Estimated by a model fitted to DFT

YMg (100)/Ta₂Ni (211) interface by ML-estimated r²SCAN+rVV10 → ideal work of separation 3.2 J/m2
Ba₃SnO (100)/LaBi (100) interface by ML-estimated r²SCAN+rVV10 → ideal work of separation 1 J/m2
P63/mmc Os(0001) on P42/mnm MgF2(110) by ML-estimated r²SCAN+rVV10 (remark: this method failed a lab check: work of separation) → ideal work of separation 0.7 J/m2
P-6m2 NbN(10-10) on Fm-3m SrSe(100) by ML-estimated r²SCAN+rVV10 (remark: this method failed a lab check: work of separation) → ideal work of separation 0.7 J/m2
Ta₂C (011̄1)/hexagonal Co (101̄0) interface by ML-estimated r²SCAN+rVV10 → ideal work of separation 4 J/m2
V (100)/BiOBr (001) interface by ML-estimated r²SCAN+rVV10 (remark: this method failed a lab check: work of separation) → ideal work of separation 0.6 J/m2
Ta₅Si₃ (110)/Hf (101̄1) interface by ML-estimated r²SCAN+rVV10 → ideal work of separation 4.1 J/m2
InGaAs₂ (100) [zincblende (110)]/As₂S₃ (010) interface by ML-estimated r²SCAN+rVV10 → ideal work of separation 0.4 J/m2
HfW₂ (110)/InTaO₄ (010) interface by ML-estimated r²SCAN+rVV10 (remark: this method failed a lab check: work of separation) → ideal work of separation 2.8 J/m2
MgS (100)/orthorhombic CsPbBr₃ (010) interface by ML-estimated r²SCAN+rVV10 → ideal work of separation 0.4 J/m2
ScGe (111)/NdNbO₄ (010) interface by ML-estimated r²SCAN+rVV10 (remark: this method failed a lab check: work of separation) → ideal work of separation 1.2 J/m2
LaYO₃ (100)/BaMgF₄ (010) interface by ML-estimated r²SCAN+rVV10 → ideal work of separation 1 J/m2
P6422 TaSi2(10-11) on Pnma TlAgTe(100) by ML-estimated r²SCAN+rVV10 (remark: this method failed a lab check: work of separation) → ideal work of separation 1.1 J/m2
Ir (111) bonded to ζ-Fe2N-type Mo₂C (110) by ML-estimated r²SCAN+rVV10 (remark: this method has passed no lab check, and failed one on pairs that react) → ideal work of separation 4.6 J/m2
Ag (111)/NaMgAs (001) interface by ML-estimated r²SCAN+rVV10 (remark: this method failed a lab check: work of separation) → ideal work of separation 0.6 J/m2
W₂B (101)/RbLaS₂ (101̄4) interface by ML-estimated r²SCAN+rVV10 (remark: this method failed a lab check: work of separation) → ideal work of separation 1.3 J/m2